Formula, Space group, Theory, Remark, Predicted electronic band gap [eV]
IrPd6Ge, Fm-3m, ML-DFT (r2SCAN), -, 0.00
Ba16 Be7 Mn1 O32 Sn8, "P2₁/c, monoclinic", ML-r2SCAN+rVV10, -, 1.48
Ni7 O24 V6, "C2/m, monoclinic", ML-r2SCAN+U, -, 0.19
Nb3 P3 Sn1 Ta1 Ti6, "Cmmm, orthorhombic", ML-DFT (r2SCAN), -, 0.00
Pd3 Te5 Zr2, "Pnma, orthorhombic", ML-r2SCAN+rVV10, -, 0.00
Co2 Ir6 Ru1, "Fmmm, orthorhombic", ML-DFT (r2SCAN), -, 0.00
Mg1 O4 Si1 Zn1, "R3̄, rhombohedral", ML-DFT (r2SCAN), -, 4.17
Co1 Pd5 Pt6, "Immm, orthorhombic", ML-DFT (r2SCAN), -, 0.00
Dy3 Hg4 In1, "P4/mmm, tetragonal", ML-r2SCAN+rVV10, 4f levels left out, 0.00
As2 Cu3 K1 Li2, "R3̄m, rhombohedral", ML-DFT (r2SCAN), -, 0.39
F8 Mn3 Pd1, "P3̄m1, trigonal", ML-r2SCAN+U+rVV10, -, 1.32
Au4 Pt2 Ra2 Th1, "P3̄m1, trigonal", ML-DFT (r2SCAN), -, 0.00